README: all listed values are machine-learned estimates of what the stated method would give and should not be cited as calculations or measurements. Some random noise has been added.

We report the surrogate HSE06 binding energy E_b (neutral pair from neutral constituents, isolated defects minus complex) for a defect pair of a substitutional Se impurity at the O site and a substitutional vanadium impurity at the Al site in corundum (Al2O3) as about 0.0 eV.
Turning to Na substituting for W paired with an adsorbed Cl atom at nearest-neighbour distance in single-layer WSe<sub>2</sub>, the surrogate HSE06 pair dissociation energy (energy needed to split the neutral pair into isolated neutral defects) amounts to about 1.3 eV.
With surrogate r2SCAN+rVV10, the interfacial work of separation (both surfaces relaxed, impurity retained by the one that binds it more strongly) for the Hf(0001)/Ta<sub>2</sub>C(01-11) junction incorporating F at a dose of 4.8e14 cm^-2 (remark: this method has passed no lab check, and failed one on pairs that react) is about 2.3 J m-2.
In the surrogate HSE06 description of $\mathrm{C_{Si}}$–$\mathrm{Pt_{Si}}$ in diamond cubic elemental silicon (Fd-3m), the binding energy (positive if they attract) (between neutral defects) is 0.1 eV.
Property: work of separation; system: the CoAl(110)/WSi-terminated W<sub>5</sub>Si<sub>3</sub>(110) stack with 0.12 ML of N between the layers (remark: this method has passed no lab check, and failed one on pairs that react); surrogate r2SCAN+rVV10 value: about 3.5 J m-2.
System: Au(001) on HfGeO<sub>4</sub>(001) with 7.7e14 atoms/cm² of B trapped beneath the film (remark: this method failed a lab check: a work of adhesion's change between two substrates); functional: surrogate r2SCAN+rVV10; interfacial work of separation (both surfaces relaxed, impurity retained by the one that binds it more strongly): about 1.31 J m-2.
Estimated relaxed work of separation for TiAl-terminated Ti<sub>3</sub>AlC(001) covered first with 1.78 ML of O and then with Sr(111) (remark: this method has passed no lab check, and failed one on pairs that react) (surrogate r2SCAN+rVV10): 2.0 J m-2.
Going by surrogate HSE06, the total binding energy (fully separated minus clustered, neutral charge states throughout) for a single GaZn2V defect in Si should be about 5.1 eV.
Q: What is the surrogate HSE06 binding energy (positive if they attract) (between neutral defects) for a N–Pd defect pair (Nᵢ–Pdᵢ) in Si? A: about 1.7 eV.
The table lists the surrogate r²SCAN energy of segregation (dopant at the optimal interface site minus dopant in the semiconductor) for a single Ni interstitial located at the Si(111)/NiGa (CsCl type) boundary (remark: an idealized interface) as -1.47 eV.
If you need the work of adhesion (energy per area to part the interface into relaxed surfaces, leaving the impurity where the energy is lower) for an overlayer of Ru(0001) on baddeleyite-type HfO<sub>2</sub>(001) with 2.5e14 atoms/cm² of Cl at the buried interface (remark: this method failed a lab check: a work of adhesion's change between two substrates), surrogate r2SCAN+rVV10 gives 0.5 J m-2.
System: a Ca-on-Si substitution paired with an interstitial Mn atom in sinoite (Si2N2O); functional: surrogate HSE06; E_bind for neutral pair from neutral constituents (energy cost of separating the pair): 6.75 eV.
The predicted total binding energy (fully separated minus clustered, neutral charge states throughout) for a vacancy whose nearest neighbours include one Be and three Te in diamond-cubic Ge (Fd-3m), using surrogate HSE06, is 7.89 eV.
